Formula  Method  Remark  Result
tungsten (110) bonded to potassium chloride (001)  ML-r2SCAN+rVV10 with HSE06 band edges  -  electron barrier 2.5 eV
Re<sub>3</sub>Ir gate on a-Al<sub>2</sub>O<sub>3</sub>  ML-r²SCAN  a learned potential made the glass; this method failed a lab check  effective work function 4.5 eV